# Machine-learning estimates (not simulated directly)

amorphous Ta64Ge23Si13 oxide was studied in ML-r2SCAN+rVV10 (remark: a learned potential made the glass), where its density equals 6.05 g/cm³.
Within ML-r2SCAN+rVV10, amorphous Ge27Se54S19 (remark: a learned potential made the glass) is found to have a density of 3.72 g/cm³.